a-(Ga₂O₃)₀.₃₇(ZnO)₀.₆₃ by ML-r²SCAN (remark: a learned potential made the glass) → static dielectric constant 11.9
a-(HfO₂)₀.₆₂(SiO₂)₀.₂₅(WO₃)₀.₁₃ by ML-r²SCAN (remark: a learned potential made the glass) → static dielectric constant 12.2
a-(Nb₂O₅)₀.₇₀₄(Y₂O₃)₀.₁₄₈(ZrO₂)₀.₁₄₈ by ML-r²SCAN (remark: a learned potential made the glass) → static dielectric constant 22.6
amorphous Zr91P9 oxide by ML-r²SCAN (remark: a learned potential made the glass) → static dielectric constant 21.5
a-(In₂O₃)₀.₄₉₃(GeO₂)₀.₃₂₈(SnO₂)₀.₁₇₉ by ML-r²SCAN (remark: a learned potential made the glass) → static dielectric constant 14.4
amorphous Ta46Al35Nb19 oxide by ML-r²SCAN (remark: a learned potential made the glass) → static dielectric constant 14.3
amorphous B60Co40 at 3.317 g/cm³ by ML-r²SCAN (remark: a learned potential made the glass) → static dielectric constant 15.4
a-(Sc₂O₃)₀.₈₅(Nb₂O₅)₀.₁₅ by ML-r²SCAN (remark: a learned potential made the glass) → static dielectric constant 22.2
amorphous Hf84Al10Zr6 oxide by ML-r²SCAN (remark: a learned potential made the glass) → static dielectric constant 18.6
a-(TiO₂)₀.₉₁₃(Sc₂O₃)₀.₀₆(Bi₂O₃)₀.₀₂₇ by ML-r²SCAN (remark: a learned potential made the glass) → static dielectric constant 31.0
a-Ga₂₂Ge₃₂Se₄₆ by ML-r²SCAN (remark: a learned potential made the glass) → static dielectric constant 17.4
a-Ge₁₅Si₃₃Se₅₂ by ML-r²SCAN (remark: a learned potential made the glass) → static dielectric constant 9.5
a-Nb₀.₅₉Zr₀.₂₇Al₀.₁₄O₁.₄₈₃N₀.₄₉₄ by ML-r²SCAN (remark: a learned potential made the glass) → static dielectric constant 25.4
amorphous Ta71Ge13Al9Hf7 oxide by ML-r²SCAN (remark: a learned potential made the glass) → static dielectric constant 15.3
a-(La₂O₃)₀.₄₃₉(WO₃)₀.₃₇₄(Y₂O₃)₀.₁₈₇ by ML-r²SCAN (remark: a learned potential made the glass) → static dielectric constant 20.7
a-(HfO₂)₀.₈₇₆(Y₂O₃)₀.₀₈₁(SiO₂)₀.₀₄₃ by ML-r²SCAN (remark: a learned potential made the glass) → static dielectric constant 18.5